Estimated by a model fitted to DFT

crystal; functional; remark; work of separation [J/m²]
FeSe2(101) (Pnnm) with a Ga2O3(100) (C2/m) overlayer; ML-predicted r²SCAN+rVV10; -; 0.43
Bi2O2Se(101) (I4/mmm) with a Li3As(10-10) (P6_3/mmc) overlayer; ML-predicted r²SCAN+rVV10; -; 0.87
Pd(001) on a monazite-structured LaPO4(010) substrate; ML-predicted r²SCAN+rVV10; this method failed a lab check: a work of adhesion's change between two substrates; 0.78
TiAl(001) (P4/mmm) with a Gd2BiO2(101) (I4/mmm) overlayer; ML-predicted r²SCAN+rVV10; -; 2.79
BaBr2(001) (Pnma) with a ScAl3(111) (Pm-3m) overlayer; ML-predicted r²SCAN+rVV10; this method failed a lab check: work of separation; 0.52
P213 RhSi(111) on Fm-3m Al(111); ML-predicted r²SCAN+rVV10; -; 3.37
Fm-3m TaC(100) on C2/m NbTe2(10-1); ML-predicted r²SCAN+rVV10; -; 0.62
CoSn(20-21) (P6/mmm) with a NdHg(110) (Pm-3m) overlayer; ML-predicted r²SCAN+rVV10; -; 2.12
Fm-3m Ni(111) on Pnma LaBO3(100); ML-predicted r²SCAN+rVV10; this method failed a lab check: work of separation; 1.33
GaN(10-10) (P6_3mc) with a FeNi3(100) (Pm-3m) overlayer; ML-predicted r²SCAN+rVV10; this method failed a lab check: work of separation; 2.72
LaBi(100) (Fm-3m) with a CoSi(100) (P2_13) overlayer; ML-predicted r²SCAN+rVV10; -; 1.69
SrCl2(111) (Fm-3m) with a Cu(110) (Fm-3m) overlayer; ML-predicted r²SCAN+rVV10; this method failed a lab check: work of separation; 0.48
Ta3B2(110) (P4/mbm) with a Sc3InN(110) (Pm-3m) overlayer; ML-predicted r²SCAN+rVV10; -; 3.17
Ti(0001) on a ζ-Fe2N-structured W2C(111) substrate; ML-predicted r²SCAN+rVV10; this method has passed no lab check, and failed one on pairs that react; 5.14
Mo3Al2C(100) (P4_132) with a NbAs2(20-1) (C2/m) overlayer; ML-predicted r²SCAN+rVV10; -; 2.8
YNi2(110) (Fd-3m) with a Cu2GeTe3(010) (Imm2) overlayer; ML-predicted r²SCAN+rVV10; -; 2.47
Er2O2Se(01-11) (P-3m1) with a SrO(100) (Fm-3m) overlayer; ML-predicted r²SCAN+rVV10; -; 0.85
P41212 TeO2(110) on P21/m Zn3Mo2O9(001); ML-predicted r²SCAN+rVV10; -; 0.95
MgSb2O6(001) (P4_2/mnm) with a SrHCl(001) (P4/nmm) overlayer; ML-predicted r²SCAN+rVV10; -; 0.62
P63/mmc Ti2GaC(0001) on R-3c Al2O3(01-12); ML-predicted r²SCAN+rVV10; this method failed a lab check: work of separation; 2.54
Ba3P2O8(0001) (R-3m) with a MgI2(0001) (P-3m1) overlayer; ML-predicted r²SCAN+rVV10; -; 0.22
Y2Si2O7(110) (C2/m) with a ScSi(010) (Cmcm) overlayer; ML-predicted r²SCAN+rVV10; this method failed a lab check: work of separation; 1.19
Ca2Sn(100) (Pnma) with a Hf3Si2(110) (P4/mbm) overlayer; ML-predicted r²SCAN+rVV10; this method failed a lab check: work of separation; 1.81
Ba3P4(100) (Fdd2) with a Zr3O(11-23) (R-3c) overlayer; ML-predicted r²SCAN+rVV10; this method failed a lab check: work of separation; 2.46
Ca(001) on a Ti-terminated tetragonal perovskite-structured PbTiO3(100) substrate; ML-predicted r²SCAN+rVV10; this method failed a lab check: a work of adhesion's change between two substrates; 2.61
F-43m GaSb(111)B on R-3 MgTiO3(0001); ML-predicted r²SCAN+rVV10; -; 1.01
TiSi2(021) (Cmcm) with a Gd2BiO2(101) (I4/mmm) overlayer; ML-predicted r²SCAN+rVV10; -; 1.5
Mo3Si(110) (Pm-3n) with a ScSi(111) (Cmcm) overlayer; ML-predicted r²SCAN+rVV10; -; 3.42
P213 RhSi(100) on Cmce Ga(100); ML-predicted r²SCAN+rVV10; -; 1.91
BaO(100) (Fm-3m) with a Nb(111) (Im-3m) overlayer; ML-predicted r²SCAN+rVV10; this method failed a lab check: work of separation; 1.83
Fm-3m Ir(110) on I4/m Zr5Te4(100); ML-predicted r²SCAN+rVV10; -; 3.72
LiO(0001) (P6_3/mmc) with a TiB2(0001) (P6/mmm) overlayer; ML-predicted r²SCAN+rVV10; this method failed a lab check: work of separation; 10.42